Estimated by a model fitted to DFT

ML-r2SCAN+rVV10 gives the hexagonal Ti₃Al(202̄1)/hexagonal VB₂(101̄2) interface an interfacial work of separation of 4.84 J/m².
ML-r2SCAN+rVV10 gives the cubic Pd₁₆S₇(110)/cubic AlSb(110) interface (remark: this method failed a lab check: work of separation) an interfacial work of separation of 2.3 J/m².
ML-r2SCAN+rVV10 gives P63/mmc Mo2GaC(10-12) on P-3m1 Ti2O(10-10) an interfacial work of separation of 5.41 J/m².
ML-r2SCAN+rVV10 predicts that the hexagonal Tc(0001)/hexagonal Er(101̄0) interface has an interfacial work of separation of 3.71 J/m².
ML-r2SCAN+rVV10 predicts that the cubic HfMo₂(100)/cubic CaO(100) interface (remark: this method failed a lab check: work of separation) has an interfacial work of separation of 1.49 J/m².
ML-r2SCAN+rVV10 gives the cubic Li(110)/rhombohedral Ca₂AsI(101̄1) interface (remark: this method failed a lab check: work of separation) an interfacial work of separation of 0.62 J/m².
ML-r2SCAN+rVV10 predicts that F-43m TbNiSb(110) on R3c BiAlO3(11-20) has an interfacial work of separation of 2.21 J/m².
ML-r2SCAN+rVV10 gives the hexagonal Ti₃AlC₂(0001)/tetragonal CuGaTe₂(103) interface (remark: this method failed a lab check: work of separation) an interfacial work of separation of 2.89 J/m².
ML-r2SCAN+rVV10 gives Pm-3m ScAl3(110) on P3121 IrGe4(10-11) an interfacial work of separation of 2.12 J/m².
ML-r2SCAN+rVV10 gives the cubic HfC(100)/orthorhombic Pt₂Ge₃(201) interface an interfacial work of separation of 2.31 J/m².
ML-r2SCAN+rVV10 gives the tetragonal Y₂BiO₂(103)/tetragonal TaNi₂(001) interface an interfacial work of separation of 2.36 J/m².
ML-r2SCAN+rVV10 gives the cubic LaSb(100)/orthorhombic TaB(111) interface an interfacial work of separation of 2.12 J/m².